Estimated by a model fitted to DFT

When cubic RhSi (100) on top of ZrSi2-type HfGe2 (010) is calculated with surrogate r²SCAN+rVV10, the work of separation per unit area is 2.76 J/m^2.
When Pnma Ni2Si(001) on P-62m Pd2Ge(11-21) is calculated with surrogate r²SCAN+rVV10, the work of separation per unit area is 3.01 J/m^2.
We ran surrogate r²SCAN+rVV10 on hexagonal V2AlC (0001) on top of hexagonal NbSi2 (10-11) and found that its work of separation per unit area is 4.55 J/m^2.
When body-centered tetragonal In (001) on top of triclinic HfZrO4 (001) [baddeleyite (001)] is calculated with surrogate r²SCAN+rVV10 (remark: this method failed a lab check: work of separation), the work of separation per unit area is 0.58 J/m^2.
When chalcopyrite MgGeP2 (001) on top of cubic YN (100) is calculated with surrogate r²SCAN+rVV10, the work of separation per unit area is 1.44 J/m^2.
When α-Pa (110) on top of trigonal ZrS2 (0001) is calculated with surrogate r²SCAN+rVV10 (remark: this method failed a lab check: work of separation), the work of separation per unit area is 2.19 J/m^2.
When C15 PrMg2 (111) on top of cubic GaN (111)A is calculated with surrogate r²SCAN+rVV10 (remark: this method failed a lab check: work of separation), the work of separation per unit area is 3.5 J/m^2.
We ran surrogate r²SCAN+rVV10 on hexagonal Pd2Si (0001) on top of TiSi2 (001) (Fddd) and found that its work of separation per unit area is 3.2 J/m^2.
We ran surrogate r²SCAN+rVV10 on A15 Nb3Au (100) on top of orthorhombic BaZnOS (010) (remark: this method failed a lab check: work of separation) and found that its work of separation per unit area is 1.22 J/m^2.
When cubic RuSi (100) on top of rhombohedral AgInO2 (01-12) is calculated with surrogate r²SCAN+rVV10, the work of separation per unit area is 1.93 J/m^2.
When fcc Th (111) on top of rhombohedral BaSiF6 (11-20) is calculated with surrogate r²SCAN+rVV10 (remark: this method failed a lab check: work of separation), the work of separation per unit area is 0.65 J/m^2.
When monoclinic Lu2SiO5 (10-1) on top of rhombohedral CrGeTe3 (0001) is calculated with surrogate r²SCAN+rVV10, the work of separation per unit area is 0.34 J/m^2.
When L21 Co2MnAl (110) on top of cubic ZnSe (110) is calculated with surrogate r²SCAN+rVV10 (remark: this method failed a lab check: work of separation), the work of separation per unit area is 1.5 J/m^2.
We ran surrogate r²SCAN+rVV10 on Cu3Au (111) bonded to zircon-type ScPO4 (100) (remark: this method failed a lab check: a work of adhesion's change between two substrates) and found that its interface separation energy is 0.57 J/m^2.
When cubic LaRh2 (111) on top of trigonal Ti3O (10-10) is calculated with surrogate r²SCAN+rVV10, the work of separation per unit area is 3.15 J/m^2.
When Fm-3m LiF(100) on P4/nmm NaMgAs(001) is calculated with surrogate r²SCAN+rVV10, the work of separation per unit area is 0.35 J/m^2.